Estimated by a model fitted to DFT

Within ML-r2SCAN+rVV10, Pt₆Si₅(001) on top of Co₂MnSn(111) is found to have a work of separation per unit area of 4.13 J/m2. Within ML-r2SCAN+rVV10, a Cu(001)/CdF₂(110) (fluorite structure) stack (remark: this method failed a lab check: a work of adhesion's change between two substrates) is found to have an interface separation energy of 1.09 J/m2. Within ML-r2SCAN+rVV10, rhombohedral LaAlO₃(112̄0) on top of Ba₂ZnBi₂(011) is found to have a work of separation per unit area of 1.07 J/m2. P63/mmc Tl(10-10) on I4/mmm VNi3(101) was studied in ML-r2SCAN+rVV10, where its work of separation per unit area equals 2.58 J/m2. Within ML-r2SCAN+rVV10, Co(0001) on MgAl2O4(001) (spinel structure) (remark: this method failed a lab check: a work of adhesion's change between two substrates) is found to have an interface separation energy of 0.99 J/m2. Within ML-r2SCAN+rVV10, RuSb₂(101) on top of PbS(100) is found to have a work of separation per unit area of 0.9 J/m2. SrRuO₃(100) on top of Pt(110) was studied in ML-r2SCAN+rVV10, where its work of separation per unit area equals 2.8 J/m2. Within ML-r2SCAN+rVV10, C2/m CoGe(110) on Fm-3m Th(100) is found to have a work of separation per unit area of 3.42 J/m2. an Ag(111)/AlN(112̄0) (wurtzite structure) stack was studied in ML-r2SCAN+rVV10 (remark: this method failed its lab check), where its interface separation energy equals 1.15 J/m2. Within ML-r2SCAN+rVV10, R-3m RbTmS2(0001) on P63/mmc InSe(0001) is found to have a work of separation per unit area of 0.26 J/m2. F-43m InSb(100) on P-3m1 MgBr2(0001) was studied in ML-r2SCAN+rVV10, where its work of separation per unit area equals 0.17 J/m2. Pd₂B(010) on top of TbZn(100) was studied in ML-r2SCAN+rVV10, where its work of separation per unit area equals 3.38 J/m2.